Formula & Method & Remark & Result \\
\hline
In$_{0.1875}$Al$_{0.0625}$Ga$_{0.75}$N/AlGaN (Al fraction 0.375) on AlN(0001) & ML-HSE06 + SOC & this method failed a lab check & conduction band discontinuity ΔE$_c$ (positive if higher in Al$_{0.375}$Ga$_{0.625}$N) 0.97 eV \\
InAlN (In fraction 0.25)/In$_{0.125}$Al$_{0.125}$Ga$_{0.75}$Sb on GaN(0001) & ML-HSE06 + SOC & this method failed a lab check & conduction band discontinuity ΔE$_c$ (positive if higher in In$_{0.125}$Al$_{0.125}$Ga$_{0.75}$Sb) -0.28 eV \\
In$_{0.75}$Ga$_{0.25}$As$_{0.625}$P$_{0.375}$/GaAsP (P fraction 0.1875) on In$_{0.5}$Ga$_{0.5}$P(001) & ML-HSE06 + SOC & this method failed a lab check & conduction band discontinuity ΔE$_c$ (positive if higher in GaAs$_{0.8125}$P$_{0.1875}$) 0.43 eV \\
AlAs/In$_{0.875}$Ga$_{0.125}$As$_{0.125}$P$_{0.875}$ on Si$_{0.375}$Ge$_{0.625}$(001) & ML-HSE06 + SOC & this method failed a lab check & conduction band discontinuity ΔE$_c$ (positive if higher in In$_{0.875}$Ga$_{0.125}$As$_{0.125}$P$_{0.875}$) -0.25 eV \\
GaPSb (Sb fraction 0.1875)/InAsP (P fraction 0.625) on InP(001) & ML-HSE06 + SOC & this method failed a lab check & conduction band discontinuity ΔE$_c$ (positive if higher in InAs$_{0.375}$P$_{0.625}$) -0.30 eV \\
ZnSTe (Te fraction 0.9375)/InAs on GaSb(110) & ML-HSE06 + SOC & this method failed a lab check & conduction band discontinuity ΔE$_c$ (positive if higher in InAs) -1.44 eV \\
GaAs/GaP on AlAs0.875Sb0.125(001) & ML-HSE06 + SOC & this method failed a lab check & conduction band discontinuity ΔE$_c$ (positive if higher in GaP) 0.05 eV \\
SiGe (Ge fraction 0.78125)/InAsP (P fraction 0.9375) on Ge(110) & ML-HSE06 + SOC & this method failed a lab check & conduction band discontinuity ΔE$_c$ (positive if higher in InAs$_{0.0625}$P$_{0.9375}$) -0.08 eV \\